Estimates, from a fitted model

Columns: ML-estimated ΔH_f [eV/atom]; ML-estimated bulk modulus [GPa]; ML-estimated atomic volume [Å³]
ScBr3 = -1.99 15.5 30
Al1.7Ga0.3O3 = -3.30 238 8.8
YTa3O6 = -3.00 178 12.7
Sb9Mo9Ge = -0.12 139 19.7
Mg3Ga2F12 = -3.44 78 11.6
Fddd Ag2TeO4 = -0.75 79 14.0
Sc2Ge = -0.88 86 20
P2_1/c SbOsO = -0.69 189 15.2
I4/mcm Sb2Te0.679S0.291 = -0.12 41.1 30
AlIn = 0.02 54 22
ZrPt2 = -1.02 199 17.0
Ta1.6Nb0.4C0.985 = -0.70 264 13.6
BaCa2Br2O2 = -2.97 46.7 23
CuAgSe2 = -0.15 47.9 21
HClO4 = -0.26 12.3 12.6
Ce4V2S6O29 = -2.38 49.1 13.3